Estimated by a model fitted to DFT

With ML-predicted HSE06, we obtain for the (Lu_W–Ga_W) defect complex in 2H-tungsten(IV) sulfide (space group P6_3/mmc) (remark: shallow levels aren't counted) a triple acceptor level (−3/−2) below Ec of 0.44 eV.

Calculations on the (Se_O–F_O) defect complex in monoclinic zirconium(IV) oxide (space group P2_1/c) with surrogate HSE06 (remark: shallow levels aren't counted) yield a transition level (+3/+5) below Ec of 4.48 eV.

Calculations on Mn on Hf's site next to N on O's site in monoclinic HfO2 (space group P21/c) with surrogate HSE06 (remark: shallow levels aren't counted) yield a double acceptor level (−2/−1) below Ec of 3.26 eV.

With ML-estimated HSE06, we obtain for the (O_i–Cl_O) defect complex in α-aluminum(III) oxide (remark: shallow levels aren't counted) a triple donor level (+2/+3) below Ec of 7.96 eV.

Calculations on I on O's site next to Mg on Ti's site in rutile TiO2 (space group P42/mnm) with estimated HSE06 (remark: shallow levels aren't counted) yield a transition level (+1/+3) below Ec of 2.8 eV.